# Values estimated by a neural network for real and hypothetical materials

We ran ML-DFT-r2SCAN on Al₇Ga₄Sn₇Mo₄ (I4/mmm) and found that its estimated electronic band gap is 0.00 eV.